Machine-learning estimates, not calculations

{"formula": "I41/amd Sn(101) on P-6m2 ZrTe(10-10)", "xc": "surrogate r2SCAN+rVV10", "W_sep [J m-2]": 0.54}
{"formula": "tetragonal In(001) on a cubic Bi₂Ir₂O₇(100) substrate", "xc": "surrogate r2SCAN+rVV10", "W_sep [J m-2]": 2.14}
{"formula": "orthorhombic Ag₃Sn(001) on a cubic MgPd(100) substrate", "xc": "surrogate r2SCAN+rVV10", "W_sep [J m-2]": 2.63}
{"formula": "tetragonal TiH₂(112) on an orthorhombic W₂C(101) substrate", "xc": "surrogate r2SCAN+rVV10", "W_sep [J m-2]": 3.84}
{"formula": "monoclinic Ir₄Si₅(100) on an orthorhombic HfGeTe₄(010) substrate", "xc": "surrogate r2SCAN+rVV10", "remark": "this method failed a lab check: work of separation", "W_sep [J m-2]": 0.57}
{"formula": "R-3m CdCl2(0001) on I4/mmm Na4OI2(001)", "xc": "surrogate r2SCAN+rVV10", "W_sep [J m-2]": 0.17}
{"formula": "tetragonal MnPt(110) on a hexagonal Nb₃Se₄(101̄0) substrate", "xc": "surrogate r2SCAN+rVV10", "W_sep [J m-2]": 1.69}
{"formula": "hexagonal Ru(101̄0) on a tetragonal Ta₃B₂(111) substrate", "xc": "surrogate r2SCAN+rVV10", "W_sep [J m-2]": 6.27}
{"formula": "hexagonal YCu₅(101̄0) on a cubic ZrN(100) substrate", "xc": "surrogate r2SCAN+rVV10", "W_sep [J m-2]": 2.36}
{"formula": "Pm-3m HoTl(111) on Pm-3m PrB6(111)", "xc": "surrogate r2SCAN+rVV10", "W_sep [J m-2]": 1.98}
{"formula": "Fm-3m Pb(100) on Cmcm ZrSi(001)", "xc": "surrogate r2SCAN+rVV10", "W_sep [J m-2]": 1.5}
{"formula": "cubic Au(111) on a rhombohedral Pt₂Te₃(0001) substrate", "xc": "surrogate r2SCAN+rVV10", "W_sep [J m-2]": 1.04}
{"formula": "F-43m CuBr(110) on P31c Si3N4(10-10)", "xc": "surrogate r2SCAN+rVV10", "W_sep [J m-2]": 1.25}
{"formula": "tetragonal Tb₂O₂Te(101) on a trigonal ZrSe₂(0001) substrate", "xc": "surrogate r2SCAN+rVV10", "W_sep [J m-2]": 0.59}
{"formula": "rhombohedral Bi₄Se₃(0001) on a tetragonal SnO₂(101) substrate", "xc": "surrogate r2SCAN+rVV10", "remark": "this method failed a lab check: work of separation", "W_sep [J m-2]": 0.62}
{"formula": "cubic CaS(100) on a monoclinic Gd₃BiO₃(201̄) substrate", "xc": "surrogate r2SCAN+rVV10", "W_sep [J m-2]": 0.76}
{"formula": "tetragonal HfH₂(101) on a rhombohedral Zr₃O(101̄1) substrate", "xc": "surrogate r2SCAN+rVV10", "W_sep [J m-2]": 2.58}
{"formula": "cubic LaSe(100) on an orthorhombic Rh₂S₃(100) substrate", "xc": "surrogate r2SCAN+rVV10", "remark": "this method failed a lab check: work of separation", "W_sep [J m-2]": 2.28}
{"formula": "cubic Ni₃Si(100) on a cubic Th₃P₄(110) substrate", "xc": "surrogate r2SCAN+rVV10", "remark": "this method failed a lab check: work of separation", "W_sep [J m-2]": 3.57}
{"formula": "cubic DyH₂(110) on a monoclinic LuTaO₄(010) substrate", "xc": "surrogate r2SCAN+rVV10", "remark": "this method failed a lab check: work of separation", "W_sep [J m-2]": 1.11}
{"formula": "Fd-3m Ge(111) on Pmn21 Ag3PSe4(010)", "xc": "surrogate r2SCAN+rVV10", "W_sep [J m-2]": 1.06}
{"formula": "cubic Ta(100) on a cubic Ir(111) substrate", "xc": "surrogate r2SCAN+rVV10", "W_sep [J m-2]": 5.85}
{"formula": "AgMg(110)/X1 oxyorthosilicate-structured La₂SiO₅(100) stack", "xc": "surrogate r2SCAN+rVV10", "remark": "this method failed a lab check: a work of adhesion's change between two substrates", "W_sep [J m-2]": 0.98}
{"formula": "tetragonal RuO₂(100) on a cubic SnF₃(110) substrate", "xc": "surrogate r2SCAN+rVV10", "remark": "this method failed a lab check: work of separation", "W_sep [J m-2]": 1.22}